These calculated values have been blurred a little, so none is exact

1. HfO2 in Pca21, Ti-on-Hf substitution paired with Si substituting for Hf at nearest-neighbour distance: approximate HSE06 complex binding energy for total charge +1 0.36 eV
2. monoclinic ZrO2, Cl substituting for O and the Ca-on-Zr substitution on neighbouring sites: approximate HSE06 (remark: the host may rearrange around Ca_Zr–Cl_O(+2); a lower state of Ca_Zr–Cl_O(+2) may be missing; the host may rearrange around Ca_Zr(0)) binding energy (positive if they attract) (Ca_Zr(0) + Cl_O(+2) → Ca_Zr–Cl_O(+2)) 0.89 eV
3. 4H-SiC, boron substituting for carbon next to substitutional sulfur on the carbon sublattice: approximate HSE06 association energy for B_C(-1) + S_C(+1) → B_C–S_C(0) 0.54 eV